Learned estimates of DFT results (not calculations).

## Bi<sub>24</sub>Ga<sub>2</sub>Al<sub>3</sub>Ti<sub>27</sub>N<sub>8</sub> (P4/mmm), neutral missing Ti atom, Ti-rich regime
ML-DFT-r2SCAN results
E<sub>f</sub>: 1.02 eV

## Ag(001) coating on LiF(110)
ML-r2SCAN+rVV10 results
remark: this method failed a lab check
work of separation: 0.48 J m-2